Machine-learning estimates, not calculations

* tetragonal Cr5B3(112)/orthorhombic SrSn(001) interface: ML-r2SCAN+rVV10 work of separation 2.21 J/m²
* cubic strontium zirconate (110)/tetragonal magnesium silicon arsenide (101) interface: ML-r2SCAN+rVV10 work of separation 1.14 J/m²
* P63/mmc C(0001) on F-43m ScAuSn(110): ML-r2SCAN+rVV10 (remark: this method failed a lab check: work of separation) work of separation 0.46 J/m²
* rock-salt mercury polonide (100)/rhombohedral aluminum fluoride (01-12) interface: ML-r2SCAN+rVV10 (remark: this method failed a lab check: work of separation) work of separation 0.36 J/m²
* P63/mmc Ru(10-10) on Pn-3m Cu2O(110): ML-r2SCAN+rVV10 (remark: this method failed a lab check: work of separation) work of separation 2.77 J/m²
* Cmcm BaPd(010) on P63/mmc Mo2GaC(10-12): ML-r2SCAN+rVV10 work of separation 1.75 J/m²
* sodium(110)/zinc blende-structured boron nitride (110): ML-r2SCAN+rVV10 (remark: this method failed its lab check) work of separation 1.15 J/m²
* tetragonal hafnium oxide (101)/cubic cobalt(II) oxide (100) interface: ML-r2SCAN+rVV10 work of separation 1.39 J/m²
* tetragonal Ta4N5(001)/hexagonal LaZn5(11-21) interface: ML-r2SCAN+rVV10 work of separation 2.2 J/m²
* P63/mmc Os(10-10) on I-42d CuInSe2(110): ML-r2SCAN+rVV10 (remark: this method failed a lab check: work of separation) work of separation 2.19 J/m²
* tetragonal CoGa3(001)/orthorhombic indium(I) bromide (010) interface: ML-r2SCAN+rVV10 (remark: this method failed a lab check: work of separation) work of separation 1.2 J/m²
* hexagonal ruthenium(10-11)/cubic trimolybdenum silicide (110) interface: ML-r2SCAN+rVV10 work of separation 5.36 J/m²
* anti-ThCr2Si2-type Gd2BiO2(101)/orthorhombic ditungsten carbide (101) interface: ML-r2SCAN+rVV10 work of separation 2.82 J/m²
* rhenium(0001)/dinickel boride (101): ML-r2SCAN+rVV10 (remark: this method has passed no lab check, and failed one on pairs that react) work of separation 5.17 J/m²
* cubic niobium monoxide (100)/tetragonal cesium azide (112) interface: ML-r2SCAN+rVV10 (remark: this method failed a lab check: work of separation) work of separation 1.18 J/m²
* beryllium(0001)/C54-structured titanium disilicide (001): ML-r2SCAN+rVV10 (remark: this method has passed no lab check, and failed one on pairs that react) work of separation 2.72 J/m²
* cubic zirconium nitride (100)/trigonal MgAl2C2(10-11) interface: ML-r2SCAN+rVV10 (remark: this method failed a lab check: work of separation) work of separation 2.28 J/m²
* P4/mmm FeNi(100) on Fm-3m NaCl(100): ML-r2SCAN+rVV10 (remark: this method failed a lab check: work of separation) work of separation 0.49 J/m²
* R-3m Pt2Te3(0001) on Fm-3m TbAs(100): ML-r2SCAN+rVV10 work of separation 0.53 J/m²
* Cmc21 Zn2PN3(100) on P63/mmc MoS2(0001): ML-r2SCAN+rVV10 work of separation 0.43 J/m²
* fcc gold(111)/MoSi2-type TaNi2(110) interface: ML-r2SCAN+rVV10 work of separation 3.44 J/m²